Surrogate-model predictions

formula	theory	remark	work of separation [J/m²]
Pm-3n W(110) on P63mc CdS(11-20)	estimated r2SCAN+rVV10	this method failed a lab check: work of separation	2.33
CaSe(100) [Fm3̄m]/Sc₂O₂S(0001) [P6₃/mmc] interface	estimated r2SCAN+rVV10	-	0.5
P21/c MoO2(100) on I-42d CaGeN2(100)	estimated r2SCAN+rVV10	this method failed a lab check: work of separation	2.24
WN(0001) [P6̄m2]/Co₂MnSn(100) [Fm3̄m] interface	estimated r2SCAN+rVV10	-	5.64
ZrS₂(0001) [P3̄m1]/RbO(011) [Immm] interface	estimated r2SCAN+rVV10	-	0.44
Ba₂In₂O₅(100) [Ima2]/NaBr(100) [Fm3̄m] interface	estimated r2SCAN+rVV10	-	0.61
P63/mmc Be(0001) on I41/a SrMoO4(001)	estimated r2SCAN+rVV10	this method failed a lab check: work of separation	0.5
Ag₃Sn(100) [Pmmn]/GeTe(110) [Fm3̄m] interface	estimated r2SCAN+rVV10	this method failed a lab check: work of separation	0.86
V₃B₂(100) [P4/mbm]/TbZn(110) [Pm3̄m] interface	estimated r2SCAN+rVV10	-	3.52
Pnma SrHfO3(010) on P4/nmm LaOBr(001)	estimated r2SCAN+rVV10	-	0.55
V₅Si₃(100) [I4/mcm]/WSi₂(001) [I4/mmm] interface	estimated r2SCAN+rVV10	-	4.99
P42/mbc SeO2(100) on R-3 MgPdF6(0001)	estimated r2SCAN+rVV10	-	0.18